Machine-learning estimates, not calculations

surrogate r2SCAN+rVV10 gives diniobium carbide (100) [Pnma] on top of lanthanum copper oxyselenide (101) [P4/nmm] (remark: this method failed a lab check: work of separation) an interface separation energy of 2.04 J/m².

surrogate r2SCAN+rVV10 gives trinickel diselenide (10-11) [R32] on top of silver gallium selenide (101) [I-42d] (remark: this method failed a lab check: work of separation) an interface separation energy of 0.6 J/m².

surrogate r2SCAN+rVV10 gives P-3m1 Pr2O2S(0001) on Fm-3m HfO2(110) an interface separation energy of 1.87 J/m².

surrogate r2SCAN+rVV10 predicts that gallium(001) [Cmce] on top of cesium lead bromide (010) [Pnma] (remark: this method failed a lab check: work of separation) has an interface separation energy of 0.45 J/m².

surrogate r2SCAN+rVV10 predicts that CoAl(110) on NiSi(210) (MnP structure) (remark: this method has passed no lab check, and failed one on pairs that react) has a work of interfacial separation per unit area of 3.51 J/m².

surrogate r2SCAN+rVV10 predicts that PtCoO2(0001) [R-3m] on top of LaRh2(110) [Fd-3m] has an interface separation energy of 4.84 J/m².

surrogate r2SCAN+rVV10 predicts that Mg-terminated potassium magnesium fluoride (001) covered by rhenium(0001) (remark: this method failed a lab check: a work of adhesion's change between two substrates) has a work of interfacial separation per unit area of 0.54 J/m².

surrogate r2SCAN+rVV10 gives P63/mcm Hf5Ge3(10-10) on Amm2 BaTiO3(010) (remark: this method failed a lab check: work of separation) an interface separation energy of 2.5 J/m².